ML estimates for possibly hypothetical materials (not first-principles results):

crystal & symmetry & case & method & remark & result \\
\hline
tetragonal HgCdTe2 (112) [zincblende (110)]/β-W (111) & - & - & ML-r2SCAN+rVV10 & this method failed a lab check & work of separation (WoS) 2.66 J/m2 \\
Fe3Mg & No. 221 & - & ML-r2SCAN, quasi-harmonic to first order & - & average linear CTE at 300 K (r2SCAN) 13.4 ×10⁻⁶ K⁻¹ \\
orthorhombic MoO3 (100) on top of tetragonal InGaSb2 (001) [zincblende (100)], coincidence cell 2 & - & - & ML-r2SCAN+rVV10 with HSE06 band edges & - & band offset VBM(MoO3) − VBM(InGaSb2) -3.03 eV \\
amorphous Si73B18Al9 oxide & - & - & ML-r2SCAN & a learned potential made the glass & static dielectric constant ε_0 3.87 \\
amorphous Zr50Hf35Al15 oxynitride with 6% N & - & - & ML-r2SCAN+rVV10 & a learned potential made the glass & modulus of elasticity in tension 147 GPa \\
Cr(110) on SiC(11−20) (4H structure) & - & - & ML-r2SCAN+rVV10 with HSE06 band edges & - & n-type barrier height 1.35 eV \\
Ru (10-11) contact to 1L α-In2Se3 (octahedral In down) & - & - & ML-r2SCAN+rVV10 & - & unrelaxed W_sep 3.69 J/m2 \\
BaB2Se4 & Cc & Be on B's site & ML-r2SCAN+rVV10 with HSE06 band edges & further charges may be stable & ε(0/−) − E_v 0.60 eV \\
amorphous Si51Ti49 oxynitride with 39% N & - & - & ML-r2SCAN & a learned potential made the glass & formation energy -2.15 eV atom⁻¹ \\
V2Rh5Zn5 & C2/m & - & ML-r2SCAN & - & ħω_p 2.64 eV \\
C2/m NbTe2(20-1) on Fd-3m Ge(100) & - & - & ML-r2SCAN+rVV10 with HSE06 band edges & this method failed a lab check & n-type barrier height 0.67 eV \\
monolayer PtTe2 on PtTe & - & - & ML-r2SCAN+rVV10 & - & unrelaxed W_sep 0.45 J/m2 \\
cubic SrPd2 (111)/cubic PbTiO3 (100) interface & - & - & ML-r2SCAN+rVV10 with HSE06 band edges & this method failed a lab check & n-type barrier height 0.11 eV \\
70.2TiO2-17Al2O3-7WO3-5.8SiO2 glass (mol%) & - & - & ML-r2SCAN+rVV10 & a learned potential made the glass & modulus of elasticity in tension 119 GPa \\
interface of Ga0.75In0.25As with Ga0.6875In0.3125P (substrate: InP(110)) & - & - & ML-HSE06 + spin-orbit coupling & this method failed a lab check & band offset CBM(In0.3125Ga0.6875P) − CBM(In0.25Ga0.75As) 0.33 eV \\
amorphous Si75Ti17La8 oxide & - & - & ML-r2SCAN & a learned potential made the glass & formation energy -3.02 eV atom⁻¹ \\
LaZn3Sn & Cmcm & (131) surface & ML-r2SCAN & - & vacuum work function 3.86 eV \\
amorphous SiO2/HfO2 interface modified by an oxide layer of 50 at.% Ce and 50 at.% Nb on a cation basis & - & - & ML-r2SCAN & a learned potential made the glass; this method failed a lab check; the HfO2 is largely crystalline & ΔV_th -0.437 V \\
MgZr2Ti & No. 123 & interchange of one Ti atom and one Mg atom, charge: 0 & ML-r2SCAN & - & defect formation energy E_form of a closely spaced antisite pair 0.28 eV \\
Cd (0001) on Mg-terminated KMgF3 (001) & - & - & ML-r2SCAN+rVV10 & this method failed a lab check & interfacial cleavage energy 0.37 J/m2 \\
Zr9Ti6Zn3Ni & No. 65 & - & ML-r2SCAN & - & ħω_p 1.94 eV \\
Ca3YPd4 & No. 38 & - & ML-r2SCAN & - & estimated bandgap energy 0.00 eV \\
Cs2TlIBr2 & P-3m1 & - & ML-r2SCAN & - & incompressibility 13.2 GPa \\
Pnma SrHfO3(001) on P63/mmc WSe2(0001) & - & - & ML-r2SCAN+rVV10 & this method failed a lab check & work of separation (WoS) 0.39 J/m2 \\
Rb2CdGeSe4 & No. 121 & - & ML-r2SCAN & - & Tr(κ_L)/3 of the isotopically pure material at 300 K (BTE, r2SCAN functional) 1.18 W/m-K \\
amorphous Ge32As22Sn3Se43 & - & - & ML-r2SCAN with HSE06's shift & a learned potential made the glass; this method failed a lab check & estimated optical band gap (Tauc) 0.95 eV \\
Tl2SrSe2 & No. 166 & - & ML-r2SCAN & - & effective mass of a hole (m*_h) 0.36 m_0 \\
Zr9C & No. 63 & interchange of one Zr atom and one C atom, charge: 0 & ML-r2SCAN & - & defect formation energy E_form of a closely spaced antisite pair 3.48 eV \\
Sn (100) on polar orthorhombic hafnia-structured ZrO2 (210) & - & - & ML-r2SCAN+rVV10 & this method failed a lab check & interfacial cleavage energy 0.71 J/m2 \\
trigonal Ag2BaS2 (0001) on top of trigonal Si3N4 (10-10) & - & - & ML-r2SCAN+rVV10 with HSE06 band edges & - & band offset VBM(Ag2BaS2) − VBM(Si3N4) 0.26 eV \\
MgGa4As4Se & No. 160 & at 300 K & ML-r2SCAN+rVV10 & - & isotopically pure lattice thermal conductivity 21.4 W/m-K \\
V3SbO7 & No. 63 & vanadium diffusion via vacancies, ion charge: 3, path: the easiest & ML-r2SCAN on a learned potential's paths & - & diffusion barrier 1.91 eV \\